{"formula": "Ta2Sb14Ga3O8F15", "sg": "R-3", "xc": "ML-r2SCAN meta-GGA", "r²SCAN energy gap without spin-orbit interaction [eV]": 1.02}